Surrogate-model predictions

cuprite (Cu2O), Si_Cu-In_Cu by ML-predicted HSE06 -> binding energy (positive if they attract) (In_Cu(+1) + Si_Cu(+1) → In_Cu–Si_Cu(+2)) -0.4 eV